# Estimates from a network trained on simulations for materials that may not exist (not simulated directly)

Formula & Theory & Remark & Mass per unit volume [g/cm³] \\
\hline
amorphous Ni55Cu21B22Al2 & ML-DFT-r2SCAN & a learned potential made the glass & 8.21 \\
a-La$_{0.46}$Zr$_{0.4}$Hf$_{0.14}$O$_{1.64}$N$_{0.086}$ & ML-r²SCAN+rVV10 & a learned potential made the glass & 6.35 \\